Estimated by a model fitted to DFT

According to ML-r2SCAN+rVV10, Fm-3m YH2(111) on Pm-3m PrB6(111) has a work of separation of 1.6 J/m².

At the ML-r2SCAN+rVV10 level, rock-salt ThP(100)/tetragonal TaMoN(001) shows a work of separation of 1.4 J/m².

According to ML-r2SCAN+rVV10, bcc Ta(111)/tetragonal InGaP2(100) [zincblende (110)] (remark: this method failed a lab check: work of separation) has a work of separation of 3.5 J/m².

According to ML-r2SCAN+rVV10, Pm-3m YbIn(110) on Fm-3m TaN(100) has a work of separation of 1.9 J/m².

At the ML-r2SCAN+rVV10 level, orthorhombic MoP2(010)/hexagonal Si3N4(11-20) (remark: this method failed a lab check: work of separation) shows a work of separation of 1.4 J/m².

At the ML-r2SCAN+rVV10 level, hexagonal Re(0001)/tetragonal CuInSe2(101) (remark: this method failed a lab check: work of separation) shows a work of separation of 1.8 J/m².

According to ML-r2SCAN+rVV10, tetragonal Hf2Si(211)/rhombohedral RbLaSe2(10-14) (remark: this method failed a lab check: work of separation) has a work of separation of 1.1 J/m².

According to ML-r2SCAN+rVV10, hexagonal Hf5Ge3(10-10)/hexagonal WSe2(0001) (remark: this method failed a lab check: work of separation) has a work of separation of 1.4 J/m².

At the ML-r2SCAN+rVV10 level, cubic CeO2(111)/antifluorite K2Te(111) shows a work of separation of 0.3 J/m².

According to ML-r2SCAN+rVV10, Cu3Au(111) on RuO2(110) (rutile structure) (remark: this method has passed no lab check, and failed one on pairs that react) has a work of separation of 1.7 J/m².

According to ML-r2SCAN+rVV10, orthorhombic antiperovskite Ba3GeO(010)/tetragonal Cu2CdSnS4(001) has a work of separation of 1.2 J/m².

According to ML-r2SCAN+rVV10, P-62m CaAgAs(10-10) on I4/mcm KInTe2(100) has a work of separation of 0.8 J/m².

At the ML-r2SCAN+rVV10 level, tetragonal Mo3B2(201)/tetragonal Bi2O2Se(103) (remark: this method failed a lab check: work of separation) shows a work of separation of 1.9 J/m².

According to ML-r2SCAN+rVV10, Si-terminated Mo5Si3(110) (W5Si3 structure) covered by Ca(001) (remark: this method has passed no lab check, and failed one on pairs that react) has a work of separation of 2.2 J/m².

At the ML-r2SCAN+rVV10 level, N-terminated TaN(10−12) (tungsten carbide structure) covered by Ti(0001) (remark: this method has passed no lab check, and failed one on pairs that react) shows a work of separation of 4.8 J/m².

At the ML-r2SCAN+rVV10 level, rhombohedral CaGa2As2(10-14)/orthorhombic SrSi6N8(010) shows a work of separation of 1.1 J/m².

At the ML-r2SCAN+rVV10 level, orthorhombic PtF4(100)/monoclinic Nb2O5(100) shows a work of separation of 1.2 J/m².

At the ML-r2SCAN+rVV10 level, trigonal Sm2O2S(0001)/cubic Ba2MgWO6(111) shows a work of separation of 1 J/m².

According to ML-r2SCAN+rVV10, Fm-3m HfN(100) on I-4 BAsO4(100) (remark: this method failed a lab check: work of separation) has a work of separation of 2.3 J/m².

At the ML-r2SCAN+rVV10 level, cubic YB12(110)/orthorhombic Sb2S3(101) (remark: this method failed a lab check: work of separation) shows a work of separation of 1.8 J/m².

According to ML-r2SCAN+rVV10, Fm-3m Co2MnGa(110) on P63/mmc PdTe(10-11) has a work of separation of 2.3 J/m².

At the ML-r2SCAN+rVV10 level, orthorhombic V3B4(001)/half-Heusler YNiSb(110) (remark: this method failed a lab check: work of separation) shows a work of separation of 2.9 J/m².

According to ML-r2SCAN+rVV10, tetragonal Hf3Si2(110)/L10 MnPt(101) has a work of separation of 3.8 J/m².

According to ML-r2SCAN+rVV10, B2 HoMg(110)/hexagonal Tm(10-10) has a work of separation of 2 J/m².

According to ML-r2SCAN+rVV10, hexagonal Zr(0001)/monoclinic ZnSiO3(110) (remark: this method failed a lab check: work of separation) has a work of separation of 2.6 J/m².

According to ML-r2SCAN+rVV10, orthorhombic Cu3Ge(100)/hcp Os(10-11) has a work of separation of 4.2 J/m².

At the ML-r2SCAN+rVV10 level, Pnma GdAlO3(100) on R-3m KPrO2(10-14) shows a work of separation of 1 J/m².

According to ML-r2SCAN+rVV10, tetragonal TaMoN(001)/rhombohedral Ga3PO7(11-20) (remark: this method failed a lab check: work of separation) has a work of separation of 2.2 J/m².

According to ML-r2SCAN+rVV10, tetragonal MoSi2(001)/pyrochlore Bi2Ir2O7(100) has a work of separation of 2.3 J/m².

At the ML-r2SCAN+rVV10 level, rhombohedral Bi(0001)/tetragonal BaS3(101) (remark: this method failed a lab check: work of separation) shows a work of separation of 0.3 J/m².

According to ML-r2SCAN+rVV10, Fm-3m CsF(100) on P63/mmc YCuO2(11-20) has a work of separation of 0.9 J/m².

According to ML-r2SCAN+rVV10, I4/mcm W5Si3(100) on I4/mmm Na2HgO2(001) (remark: this method failed a lab check: work of separation) has a work of separation of 2.3 J/m².